ML-r2SCAN gives YZnAsO (P4/nmm, #129) a static ε_r of 23.5.
ML-r2SCAN gives GeCr2O4 (Fd-3m) a shear modulus μ of 54 GPa.